Within ML-DFT-r2SCAN, the (001) surface of Fe2Mo3O12 [Pbcn] is found to have an ionization energy of 8.2 eV.

Within ML-DFT-HSE06, platinum dialuminide [P1̄] is found to have an estimated band gap of 0.0 eV.